Estimated by a model fitted to DFT

## R-3m PtTe(0001) on I222 Ag2BaSnS4(010)
surrogate r2SCAN+rVV10 results
remark: this method failed a lab check: work of separation
interface separation energy: 0.36 J m⁻²

## Cu(110)/GeSb₂Te₄(0001) junction
surrogate r2SCAN+rVV10 results
remark: this method failed a lab check: work of separation
interface separation energy: 1.32 J m⁻²

## Fe(110)/Pd₄Se(100) junction
surrogate r2SCAN+rVV10 results
interface separation energy: 3.75 J m⁻²

## VN(100)/NiSb(101̄1) junction
surrogate r2SCAN+rVV10 results
interface separation energy: 2.17 J m⁻²

## TiSi₂(010) [Cmcm]/TaSb₂(201̄) junction
surrogate r2SCAN+rVV10 results
interface separation energy: 2.05 J m⁻²

## InF₃(011̄2)/Sr₃As₄(010) junction
surrogate r2SCAN+rVV10 results
interface separation energy: 1.49 J m⁻²

## tetragonal YSi₂(103)/TiAl(101) junction
surrogate r2SCAN+rVV10 results
interface separation energy: 2.44 J m⁻²

## Ti(0001) on Mo-terminated MoB₂(0001)
surrogate r2SCAN+rVV10 results
remark: this method has passed no lab check, and failed one on pairs that react
work of interfacial separation per unit area: 4.75 J m⁻²

## Ti(0001) on TaSi2(10−11) (C40 structure)
surrogate r2SCAN+rVV10 results
remark: this method has passed no lab check, and failed one on pairs that react
work of interfacial separation per unit area: 4.3 J m⁻²

## Fm-3m DyH2(111) on Cmcm InVO4(010)
surrogate r2SCAN+rVV10 results
remark: this method failed a lab check: work of separation
interface separation energy: 2.17 J m⁻²

## Si₃Ge(110) [diamond structure (100)]/ZnSiAs₂(100) junction
surrogate r2SCAN+rVV10 results
interface separation energy: 1.48 J m⁻²

## BaSnO₃(100)/SrHfO₃(010) junction
surrogate r2SCAN+rVV10 results
interface separation energy: 3.12 J m⁻²

## I41/amd Sn(100) on I4/mmm Dy2O2Te(101)
surrogate r2SCAN+rVV10 results
remark: this method failed a lab check: work of separation
interface separation energy: 0.77 J m⁻²

## Ba(110) on MoSi2(001) (molybdenum disilicide structure)
surrogate r2SCAN+rVV10 results
remark: this method has passed no lab check, and failed one on pairs that react
work of interfacial separation per unit area: 2.17 J m⁻²

## Ti₅Si₄(101)/HgCdO₂(111̄) junction
surrogate r2SCAN+rVV10 results
remark: this method failed a lab check: work of separation
interface separation energy: 3.76 J m⁻²

## SrPd₅(0001)/IrSi(010) junction
surrogate r2SCAN+rVV10 results
interface separation energy: 3.72 J m⁻²

## P63/mmc Zr3Al3C5(0001) on P63/mmc Ti2GaN(0001)
surrogate r2SCAN+rVV10 results
interface separation energy: 3.88 J m⁻²

## NaBr(100)/ThS₂(100) junction
surrogate r2SCAN+rVV10 results
interface separation energy: 0.26 J m⁻²

## Y(0001) on ScB₂(101̄1)
surrogate r2SCAN+rVV10 results
remark: this method has passed no lab check, and failed one on pairs that react
work of interfacial separation per unit area: 2.68 J m⁻²

## Pm-3m RuAl(110) on I41md TaP(103)
surrogate r2SCAN+rVV10 results
interface separation energy: 3.75 J m⁻²

## I4/mmm Rb2HgO2(101) on P42/nmc HfO2(001)
surrogate r2SCAN+rVV10 results
interface separation energy: 0.26 J m⁻²

## V₂AlC(101̄0)/V(110) junction
surrogate r2SCAN+rVV10 results
interface separation energy: 4.22 J m⁻²

## Pm-3m NiAl(110) on F-43m ZnS(110)
surrogate r2SCAN+rVV10 results
remark: this method failed a lab check: work of separation
interface separation energy: 0.87 J m⁻²

## Pnma Ir2Si(001) on P6/mmm YSi2(11-20)
surrogate r2SCAN+rVV10 results
interface separation energy: 3.42 J m⁻²